CsNi2GeAs (P21/m)
functional: ML-DFT (r2SCAN)
bulk modulus: 37 GPa

Mg2TiO4 (Imma)
functional: ML-DFT (r2SCAN)
remark: without LO-TO splitting
top zone-centre optical mode: 713 cm-1